Output of a DFT surrogate for real and hypothetical materials (not first-principles results)

With ML-r²SCAN+U, we obtain for Y2NiScO6 (space group P321) a net spin moment of 0.08 μB/atom.

Calculations on a SiS2(110)/Bi2Se3(0001) stack with ML-r²SCAN+rVV10 with HSE06 band edges yield a conduction-band edge of the film above that of the substrate of 2.6 eV.

Calculations on Cu2Ag7Ga2 (space group C2/m) with ML-r²SCAN yield a dip reflectivity R_dip of 59 %.

Calculations on a beryllium interstitial in HgBeS2 (space group I-42d) (in the growth that favours it most) with ML-r²SCAN with HSE06 band edges (remark: further charges may be stable) yield a formation energy (charge 0, Fermi level at VBM) of 3.6 eV.

Calculations on Sc2CoGaC (space group P4/mmm) with ML-r²SCAN yield a VLT (10 nm film) of 26 %.

With ML-r²SCAN, we obtain for LaPt4In (space group F-43m) an imaginary part of the interband dielectric function at 1.25 eV of 27.

Calculations on Zn12ZrGa3 (space group P4/mmm) with ML-r²SCAN yield a 650 nm reflectance of 73 %.

Calculations on AlF3 (aluminium trifluoride) (space group R-3c) with ML-r²SCAN yield an average acoustic velocity of 5.0 km s⁻¹.